Estimates, from a fitted model

# ML-estimated energy gap [electron volts]; ML-estimated formation enthalpy [eV/atom]; ML-estimated volume per atom [Å³/atom]; ML-estimated characteristic Debye temperature [K]
Mg0.18Fe0.82O (Fm-3m, No. 225) = 1.84, -1.77, 10.04, 515
Tl0.16Cs1.84ZnGa2S5 = 3.40, -1.21, 27.2, 206
Tl0.8In0.9Sn0.2Se2 = 1.62, -0.55, 28.2, 152
Dy2O2.9S0.1 = 4.80, -3.87, 15.17, 388
VHg8S8 = 1.31, -0.31, 23.9, 143
Cu3NbSe0.15Te1.85S2 = 1.70, -0.53, 22.9, 249
LiVZn0.06Cu0.94O4 = 2.20, -2.03, 10.31, 503
RbZn4In5Te11.8S0.2 = 1.54, -0.53, 33.0, 165
Fe0.25Mg0.75PbO2 = 2.30, -1.86, 14.83, 287
Yb2SnSe5 = 0.89, -1.35, 25.0, 196
BaB5.8N0.2 = 2.08, -0.47, 11.09, 751
Cs3In3Se8Sn2 = 1.97, -0.88, 33.9, 138
RbCaBi2Br7Cl2 = 2.92, -1.37, 33.5, 127
AsPRh = 0.97, -0.60, 15.99, 488
BaZn0.2Pd0.8S2 = 1.32, -1.48, 24.4, 253
Sc1.88Y0.12O3 = 6.01, -3.95, 11.95, 677
Na0.1Li0.9CsCl2 = 7.96, -2.21, 28.3, 197
LaNaTeS = 2.76, -1.84, 29.7, 215
Sr0.1Ba0.9O = 4.16, -2.87, 20.8, 288
MnCr2Se4 (Fd-3m, No. 227) = 1.21, -0.77, 21.3, 256
BC9S2F6 = 3.44, -0.65, 13.77, 204
ordered SnSe0.5S0.5 (Pnma, No. 62) = 0.96, -0.49, 25.4, 201
LiPSe3 = 2.01, -0.55, 23.4, 190
SrSnN2 = 1.83, -0.57, 14.64, 434